# Surrogate-model predictions for real and hypothetical materials

When AuSiPS (space group R3m) is calculated with ML-r2SCAN, the r²SCAN bandgap excluding SOC is 0.90 eV.
When ScNiGa<sub>3</sub> (space group Pm-3m, cubic) is calculated with ML-r2SCAN, the energy of the lowest non-ferromagnetic order relative to the ferromagnetic state is 1 meV per magnetic atom.
When BaSrZrSiRu<sub>2</sub>O<sub>9</sub> (space group C2/c, monoclinic) is calculated with ML-r2SCAN, the optical index n is 2.57.
When Fm-3m Ag(110) on Pm-3m FeRh(110) is calculated with ML-r²SCAN+rVV10, the contact potential is -0.69 eV.
When TlPtNpS<sub>3</sub> (space group P-3m1, trigonal) is calculated with ML-r²SCAN+rVV10, the density of states at the Fermi level is 0.264 per eV per atom.
We ran ML-r2SCAN on Sr<sub>2</sub>Ta<sub>2</sub>Ni<sub>4</sub>Sb<sub>3</sub>Au (space group Cmmm, orthorhombic) and found that its width of the hyperbolic region is 0.000 eV.
We ran ML-r2SCAN on BiU<sub>2</sub>C<sub>2</sub> (space group I4/mmm, tetragonal) and found that its σ<sub>abs</sub>/V for a small spherical nanoparticle in water at λ = 400–700 nm is 12.5 μm²/μm³.
When GeRhLa<sub>2</sub> (space group P4/mmm, tetragonal) is calculated with ML-r2SCAN, the estimated E<sub>g</sub> (with SOC) is 0.00 eV.
We ran ML-r²SCAN+U on WIrSbO<sub>6</sub> (space group P4<sub>2</sub>nm, tetragonal) and found that its magnetic polarization J is 0.011 T.
When Sc<sub>2</sub>MoGa<sub>5</sub> (space group I4mm, tetragonal) is calculated with ML-r2SCAN, the imaginary part of the interband dielectric function at 0.5 eV is 48.
We ran ML-r²SCAN+rVV10 on Mg(0001) on C-ended WC(0001) (tungsten carbide structure) and found that its interlayer distance at the interface is 1.33 Å.
We ran ML-r²SCAN shifted to the HSE06 gap on Li<sub>2</sub>ScNpO<sub>6</sub> (space group P2<sub>1</sub>/c, monoclinic) and found that its Abbe coefficient is 13.6.
When Sr<sub>22</sub>Zr<sub>3</sub>Pb<sub>8</sub>W<sub>7</sub>N<sub>30</sub> (space group Cc, monoclinic) is calculated with ML-r²SCAN+rVV10, the Debye sound velocity v<sub>D</sub> is 2.37 km s⁻¹.
We ran ML-r2SCAN on La4Ir2Al (space group R-3m) and found that its imaginary part of the interband dielectric function at 1.5 eV is 20.7.
When MnPdPt<sub>2</sub>O<sub>6</sub> (space group Cmmm, orthorhombic) is calculated with ML-r²SCAN+U, the electron effective mass along c is 2.27 m_e.
When Ge on As's site in Cu6Hg3As4S12 (space group R3) is calculated with ML-HSE06 (remark: further charges may be stable), the trap depth E<sub>c</sub> − E<sub>t</sub> (0/-1) is 1.15 eV.
When LiBaAgSnS<sub>4</sub> (space group I-4, tetragonal) is calculated with ML-r²SCAN + spin-orbit coupling, the CB spin splitting is 0.0 meV.
When Sr<sub>3</sub>Ni<sub>2</sub>Sn (space group Pmc2<sub>1</sub>, orthorhombic) is calculated with ML-r2SCAN, the imaginary part of the interband dielectric function at 0.5 eV is 44.2.
When LaAlIr<sub>2</sub>Ga (space group I-4m2, tetragonal) is calculated with ML-r2SCAN, the imaginary part of the interband dielectric function at 1.25 eV is 26.7.
When Na<sub>5</sub>Y<sub>4</sub>Si<sub>4</sub>O<sub>16</sub>F (space group I-4, tetragonal) is calculated with ML-r2SCAN, the stiffness coefficient c<sub>66</sub> is 52.4 GPa.
We ran ML-HSEsol on CuBe<sub>2</sub>AlTe<sub>4</sub> (space group I-42m, tetragonal) and found that its D<sub>calc</sub> is 5.30 g/cm3.
We ran ML-r²SCAN+rVV10 on Cs<sub>2</sub>InSn<sub>2</sub>F<sub>7</sub> (space group Pnnm, orthorhombic) and found that its volume is 22.2 Å3/atom.
When MnMg2SrH8 (space group P-3m1) is calculated with ML-r²SCAN shifted to the HSE06 gap, the n<sub>o</sub>(589 nm) is 2.03.
We ran ML-r2SCAN on La<sub>9</sub>Mg<sub>3</sub>Ni<sub>6</sub>Ag<sub>3</sub>Sn<sub>7</sub> (space group P4/mmm, tetragonal) and found that its imaginary part of the interband dielectric function at 0.75 eV is 31.7.